Estimates from a network trained on simulations for known or invented materials:

[ML-r2SCAN with HSE06 band edges] Al2CaO6Th [Pmc21], missing oxygen atom (remark: further charges may be stable): (0/-) level relative to the valence band maximum = 5.93 eV
[ML-r2SCAN meta-GGA] Cr3K2S6 [C2/m]: predicted bandgap = 0.00 eV
[ML-RPBE] C18H12Br2F4N2 (-212) surface [P-1]: H adsorption energy (RPBE) = 0.76 eV
[ML-r2SCAN meta-GGA] Ca2IrO6Ti [C2/m], (Ir_Ti + Ti_Ir) defect complex, charge: 0: swap energy ΔE_swap for two nearby atoms = 0.10 eV
[ML-r2SCAN meta-GGA] Ag4Ga2Zr3 [C2/m]: Drude plasma energy ħΩ_p = 3.66 eV
[ML-r2SCAN meta-GGA] Ac2O6SnSr (10-11) surface [R32]: valence band maximum below the vacuum level = 4.23 eV
[ML-r2SCAN+rVV10] R-3m GeSb2Te4(0001) on R-3m LiCoO2(10-14) (remark: this method failed a lab check): work of separation per unit area = 0.44 J/m^2
[ML-HSE06 hybrid DFT] Bi6CrF39V9 [P-1]: predicted bandgap = 1.68 eV
[ML-r2SCAN with HSE06 band edges] As3Be2PSn2 [C2], hydrogen in an interstitial position, at the defect's most favorable μ limit (remark: further charges may be stable): defect formation energy with E_F halfway between the VBM and CBM = 1.90 eV
[ML-r2SCAN+rVV10] Ni(001) on Sc-ended ScB2(11−21) (aluminium diboride structure) (remark: this method failed a lab check): interface separation energy = 3.34 J/m^2
[an ML model of the study of adsorption in HSE06+D4 (starting from r2SCAN's structures)] Cu4GaP10 (11-20) surface [R3m]: oxygen adsorption energy E_ads at the HSE06-D4 level = 0.05 eV
[ML-r2SCAN and r2SCAN+rVV10] Ba2InO5Sc [Cmc21]: ε_∞ = 4.07
[ML-r2SCAN meta-GGA] Yb3Zr2CuRu6Pt [R3m], (11-20) surface: work function Φ = 3.75 eV
[ML-r2SCAN with hybrid band edges] GaN with an amorphous GeHfO4 overlayer (remark: a learned potential made the glass; this method failed a lab check): conduction band lineup (GeHfO4 measured from GaN) = 1.58 eV
[ML-r2SCAN meta-GGA] AuCu3–Ge(001) interface: interface energy E_int = 0.85 J/m^2
[ML-r2SCAN meta-GGA] HfRuAl [I-4]: bulk modulus = 168 GPa
[ML-r2SCAN with HSE06's shift] amorphous Hf53Ga47 oxide (remark: a learned potential made the glass; this method failed a lab check): predicted Tauc bandgap E_g = 4.92 eV
[ML-r2SCAN+rVV10 with HSE06 band edges] 1L-SnO in contact with Td-WTe2 (remark: this method failed a lab check): electron barrier height = 2.48 eV
[ML-r2SCAN meta-GGA] Ba2Y2Zn8O13 [Cm]: ε_∞ = 4.04
[ML-r2SCAN+rVV10 with HSE06 band edges] monolayer Sb2Te3 on ZrSiTe (remark: this method failed a lab check): electron barrier height = 0.39 eV
[ML-r2SCAN+rVV10 with HSE06 band edges] Pmc21 InGaN2(110) [wurtzite (10-10)] on P-62m CaAgAs(10-10): valence band lineup (InGaN2 measured from CaAgAs) = -1.90 eV
[ML-r2SCAN+rVV10] trigonal CaCd2As2(0001) on tetragonal CaO2(001) (remark: this method failed a lab check): work of separation per unit area = 0.60 J/m^2
[ML-r2SCAN+rVV10] OsB2(210)/Cu(111) interface (remark: this method failed a lab check): interface separation energy = 3.13 J/m^2
[ML-r2SCAN meta-GGA] BSnH6 [F-43m]: rigidity modulus = 4.70 GPa